Values estimated by a neural network for materials that may not exist:

GaIn2P3 (#119) / ML-r2SCAN / estimated bandgap: 1.19 eV
AlAsO3 (#160) / ML-LDA / estimated bandgap: 4.17 eV